Calculated results with some random noise added

| Crystal | Space group | System | Theory | Remark | Result |
|---|---|---|---|---|---|
| hexagonal boron nitride | P6$_3$/mmc | $\mathrm{Zn_{i}}$ migration, 2+ charge state | approximate r2SCAN | - | energy barrier for migration within the (0 0 1) plane 0.52 eV |
| cadmium telluride | - | Ca–vacancy pair moving on the Cd sublattice, 2- charge state | approximate r2SCAN | - | three-dimensional migration energy 1.29 eV |
| tetragonal strontium titanate | I4/mcm | $\mathrm{Cl_{i}}$ migration, 1- charge state | approximate r2SCAN | - | three-dimensional migration energy 2.1 eV |
| bixbyite indium oxide | Ia$\bar{3}$ | Sn–vacancy pair moving on the In sublattice, 2- charge state | approximate r2SCAN | - | three-dimensional migration energy 2.99 eV |
| BAs | F-43m | Sn migration by the interstitial mechanism, zinc-blende, charge +2 | approximate r2SCAN | r2SCAN's barrier changed by +1.13 eV from the smaller supercell to the larger, so it may not be converged in the cell's size; In r2SCAN the search met a form with two or more host atoms on other elements' sites, 2.9 eV under the path's top | three-dimensional migration energy 3.24 eV |
| silicon | - | $\mathrm{Ti_{i}}$ migration, 1+ charge state, unpaired electrons: 3 | approximate r2SCAN | - | three-dimensional migration energy 1.58 eV |
| InGaAs2 | P-4m2 | vanadium migration by the interstitial mechanism, ordered zinc-blende, charge +2, unpaired electrons: 3 | approximate r2SCAN | - | energy barrier for migration within the (0 0 1) plane 0.88 eV |
| indium phosphide | - | $\mathrm{Au_{i}}$ migration, 1+ charge state | approximate r2SCAN | - | three-dimensional migration energy 0.57 eV |
| 3C-silicon carbide | F$\bar{4}$3m | $\mathrm{N_{i}}$ migration, neutral charge state, unpaired electrons: 1 | approximate r2SCAN | - | three-dimensional migration energy 1.99 eV |
| SnO2 | P42/mnm | F migration by the vacancy mechanism, rutile, on O's site, paired with a vacancy of O, charge +3 | approximate HSE06 | The guest and the vacancy have formal charges of one sign, so they may repel, and be kept together only by the definition | three-dimensional migration energy 1.22 eV |
| corundum alumina | R$\bar{3}$c | $\mathrm{Ga_{i}}$ migration, 1+ charge state | approximate HSE06 | - | three-dimensional migration energy 1.81 eV |
| aluminum nitride | - | $\mathrm{Ru_{i}}$ migration, 1+ charge state, unpaired electrons: 1 | approximate r2SCAN | r2SCAN's barrier changed by +0.38 eV from the smaller supercell to the larger, so it may not be converged in the cell's size; The lowest form's or the saddle's largest moves, in the smaller cell and then in HSE06, add up to over 0.8 Å, so HSE06's value is less sure | energy barrier for migration within the (0 0 1) plane 1.62 eV |
| monoclinic zirconia | P2$_1$/c | $\mathrm{N_{i}}$ migration, 3- charge state | approximate r2SCAN | The r2SCAN search in 96 sites also met a path whose top is at only about 1.2 eV | energy barrier for migration within the (1 0 0) plane 2.46 eV |